{"formula": "BaOsB", "sg": "No. 15", "xc": "ML-GGA-PBEsol", "crystal density [g/cm3]": 8.16}
{"formula": "Zr6MnSb2", "sg": "No. 189", "xc": "ML-r²SCAN", "interband ε_2 at 2 eV": 19.9}
{"formula": "MgMnAlO4", "sg": "No. 91", "case": "temp. 300 K", "xc": "ML-r2SCAN+U", "4ph percentage of the scattering rate of heat-carrying modes": 2.33}
{"formula": "LaMg2HfZn4", "sg": "No. 225", "xc": "ML-r²SCAN", "smallest principal Drude plasma energy ħω_p [eV]": 4.12}